Wherever a method is named below, the value is a machine-learned estimate of what it would give, not a calculation or measurement. Some random noise has been added.

The surrogate r2SCAN+rVV10 value of the work of separation (relaxed separated slabs minus the joined interface, per unit area, with the impurity on its preferred side) for the Pt(001)/O-terminated PdCoO₂(0001) junction incorporating 7.3 atoms/nm² of Mg (remark: this method has passed no lab check, and failed one on pairs that react) is about 3.6 J/m2.
Checked the surrogate HSE06 attachment energy (one extra neutral interstitial joining a neutral cluster, positive if bound) for an extra F atom between lattice sites bound to a single BV defect in Ge and got 2.93 eV.
Surrogate HSE06 puts the E_bind for neutral defects (positive if bound) for the Pd_Ge–Ba_Ge center in Ge at 1.72 eV.
The surrogate HSE06 value of the binding energy (positive if they attract) (between neutral defects) for interstitial C next to interstitial C in Cu2O (Pn-3m) is about 1.72 eV.
Property: attachment energy (one extra neutral interstitial joining a neutral cluster, positive if bound); system: the Be4V cluster in Si with an extra Zr atom between lattice sites attached; surrogate HSE06 value: about 2.5 eV.
Surrogate r2SCAN | Te occupying one Si site at the LaIr₅/Si(111) interface (remark: an idealized interface) | segregation energy | about -1.1 eV
